Li2GeSiO4 (Pc) by ML-r2SCAN+U → bulk modulus 62 GPa
InTeS (Cmcm) by ML-r2SCAN+rVV10 → bulk modulus 39.6 GPa
amorphous La/Ti-doped HfO2 (9 cation % La and 6 cation % Ti) by ML-DFT-r2SCAN (remark: a learned potential made the glass) → static relative permittivity 20.1
amorphous Al-Na-Zr-P-O (cation ratio Al:Na:Zr:P = 41:26:18:15) by ML-DFT-r2SCAN (remark: a learned potential made the glass) → static relative permittivity 8.8
bilayer IrSb2N2S2 by ML-r2SCAN+rVV10 (remark: this method failed a lab check) → work of separation 0.377 J m⁻²
KLaTeO5 (Pnma), Ga on Te's site by ML-DFT-HSE06 (remark: further charges may be stable) → (−1/0) CTL above the VBM 1.23 eV
Zr4C2ON (P2/m) by ML-DFT-r2SCAN → estimated band gap 0.00 eV
(110) BaAl4O7 surface (C2/c), from the bulk band edges by ML-DFT-HSE06 → ionization potential 6.28 eV
hexagonal AlN (10-10) with a tetragonal La2O2Te (101) overlayer by ML-r2SCAN+rVV10 with HSE06 band edges → valence-band edge of La2O2Te above that of AlN 1.99 eV
CsTlPd2Rh2F12 (Imma) by ML-DFT-r2SCAN → modulus of rigidity 18.0 GPa
NH4GeSbO4·H2O (Pmn21) by ML-r2SCAN+U+rVV10 → effective mass of electrons 1.01 m_0
Ni4GeC2As (P-6m2) by ML-DFT-r2SCAN → estimated band gap 0.00 eV
U2Co3Ga (P63/mmc) by ML-DFT-r2SCAN → estimated band gap 0.00 eV
junction between In0.5625Ga0.4375As0.3125P0.6875 and InAlAs (In content 37.5%), strained to GaAs (001) by ML-HSE06+SOC (remark: this method failed a lab check) → conduction-band edge of In0.375Al0.625As above that of In0.5625Ga0.4375As0.3125P0.6875 0.31 eV
CrB in contact with AlSb (001) by ML-DFT-r2SCAN → interface energy 1.90 J m⁻²
tetragonal Cu2ZnSnSe4 (100) on top of orthorhombic BaTiO3 (100) by ML-r2SCAN+rVV10 (remark: this method failed a lab check) → work of separation 0.36 J m⁻²